## ZnS (zinc(II) sulfide) (F-43m), sulfur diffusing interstitially, path: the easiest
ML-r2SCAN+rVV10 on a learned potential's paths results
migration barrier E_m: 0.37 eV

## AgGaS2 (AGS) (I-42d), silver diffusion via vacancies, ion charge: 1, path: the easiest
ML-r2SCAN on a learned potential's paths results
migration barrier E_m: 0.53 eV

## Mn3CoPt (Pm-3m), platinum diffusion via vacancies, path: the easiest
ML-r2SCAN on a learned potential's paths results
migration barrier E_m: 2.53 eV

## Bi12Sb4S7 (Pma2), sulfur diffusing interstitially, path: the easiest
ML-r2SCAN on a learned potential's paths results
migration barrier E_m: 0.65 eV

## C11H15NO2 (P21), oxygen diffusion via vacancies, ion charge: -2, path: the easiest
ML-HSE06 on a learned potential's paths results
migration barrier E_m: 1.17 eV

## La2Pt3Ga4Al (P-4m2), gallium diffusion via vacancies, path: the easiest
ML-r2SCAN on a learned potential's paths results
migration barrier E_m: 1.10 eV

## MgIn2O4 (magnesium indium oxide) (Pnma), oxygen diffusing interstitially, ion charge: 2, path: the easiest
ML-r2SCAN on a learned potential's paths results
migration barrier E_m: 0.78 eV

## BaGa2O4 (P6322), Ba migration by the interstitial mechanism, charge: 2, path: the easiest
ML-r2SCAN on a learned potential's paths results
migration barrier E_m: 0.67 eV

## Ba3GaAsP (Imm2), arsenic diffusion via vacancies, path: the easiest
ML-r2SCAN+rVV10 on a learned potential's paths results
migration barrier E_m: 1.48 eV

## Ca2OS (I-42d), oxygen diffusion via vacancies, ion charge: -2, path: the easiest
ML-r2SCAN on a learned potential's paths results
migration barrier E_m: 1.39 eV

## Sb4AsPt2Se9 (Cmmm), selenium diffusing interstitially, path: the easiest
ML-r2SCAN on a learned potential's paths results
migration barrier E_m: 0.44 eV

## GeSiSe3 (C2/m), Se migration by the interstitial mechanism, path: the easiest
ML-r2SCAN on a learned potential's paths results
migration barrier E_m: 0.41 eV

## La8Te7SeO4 (P21), oxygen diffusion via vacancies, ion charge: -2, path: the easiest
ML-r2SCAN+rVV10 on a learned potential's paths results
migration barrier E_m: 1.43 eV

## Zr3N4 (zirconium(IV) nitride) (Pnma), nitrogen diffusion via vacancies, ion charge: -3, path: the easiest
ML-HSE06 on a learned potential's paths results
migration barrier E_m: 1.52 eV

## Pt6Sn2B (C2/m), Sn migration by the vacancy mechanism, path: the easiest
ML-r2SCAN on a learned potential's paths results
migration barrier E_m: 1.31 eV

## Cu2Al2Se3S (C2), S migration by the interstitial mechanism, path: the easiest
ML-HSE06 on a learned potential's paths results
migration barrier E_m: 0.61 eV

## PrCrTeO6 (P-31c), Pr migration by the vacancy mechanism, charge: 3, path: the easiest
ML-r2SCAN+U on a learned potential's paths results
migration barrier E_m: 3.68 eV

## LaOs4Ni12 (Pmn21), lanthanum diffusion via vacancies, path: the easiest
ML-r2SCAN on a learned potential's paths results
migration barrier E_m: 2.14 eV

## CaAgScS3 (P21/m), scandium diffusion via vacancies, ion charge: 1, path: the easiest
ML-HSE06 on a learned potential's paths results
migration barrier E_m: 1.37 eV

## Cu2InGaS4 (I-4), copper diffusion via vacancies, ion charge: 1, path: the easiest
ML-HSE06 on a learned potential's paths results
migration barrier E_m: 1.09 eV

## Zn3Al2Te6 (P21), Te migration by the vacancy mechanism, charge: 2, path: the easiest
ML-HSE06 on a learned potential's paths results
migration barrier E_m: 1.34 eV

## Ho5Mn2O12 (C2), Ho migration by the vacancy mechanism, charge: 3, path: the easiest
ML-HSE06 on a learned potential's paths results
migration barrier E_m: 2.70 eV

## Pd20Fe3B6 (Fm-3m), palladium diffusion via vacancies, path: the easiest
ML-r2SCAN on a learned potential's paths results
migration barrier E_m: 1.06 eV

## Sr2SnO4 (Cmce), O migration by the vacancy mechanism, charge: -2, path: the easiest
ML-HSE06 on a learned potential's paths results
migration barrier E_m: 0.44 eV